ML-r²SCAN+rVV10 predicts that bilayer NbNiSe5 (remark: this method failed a lab check) has a work of adhesion of 0.353 J m⁻².
ML-r2SCAN meta-GGA gives non-crystalline Ta2O5-Ga2O3-TiO2-SrO (molar ratio 35.4:18.5:32.3:13.8) (remark: a learned potential made the glass) a ΔE_form of -2.83 eV atom⁻¹.
ML-r²SCAN+rVV10 gives a film of TmIn3(111) [Pm-3m] on Sc2C(0001) [P-3m1] (remark: this method failed a lab check) an interfacial work of separation of 2.42 J m⁻².
ML-r²SCAN+rVV10 gives non-crystalline Ge88Zr12 (remark: a learned potential made the glass) a per-atom formation energy of 0.09 eV atom⁻¹.
ML-r2SCAN meta-GGA predicts that Ca3Hf2ZrN6 [C2/m] (temperature: 300) has a κ_L (avg., isotopically pure, 300 K, r2SCAN-BTE) of 9.8 W/(m·K).
ML-r²SCAN with HSE06 band edges gives Sc3In on GaN(000-1) (remark: this method failed a lab check) an electron Schottky barrier of 0.16 eV.
ML-HSE06 with spin-orbit coupling where it matters, averaged at 300 K predicts that Mg3Ga6As8 [P-42m] has a HSE06 mean hole effective mass m_h* of 0.48 m_e.
ML-HSE06 hybrid DFT gives ZnSnSiO5 [Pnma] an electronic part of the relative permittivity (ε_el) of 3.06.
ML-r2SCAN meta-GGA predicts that TiNbCP [P6_3mc] has a shear modulus of 151 GPa.
ML-HSE06 + spin-orbit coupling gives an In0.1875Al0.8125Sb/CdS0.125Se0.875 heterostructure, strained to InP (001) (remark: this method failed a lab check) an E_v(In0.1875Al0.8125Sb) - E_v(CdS0.125Se0.875) of 1.45 eV.
ML-HSE06 on a learned potential's paths gives Sr_i diffusion in Sr5Sb3F [I4/mcm] (ion charge: 2, path: the easiest) an activation barrier for hopping of 0.21 eV.
ML-HSE06 hybrid DFT gives Na2Mg2FeH8 [Pbam] an electronic part of the relative permittivity (ε_el) of 3.38.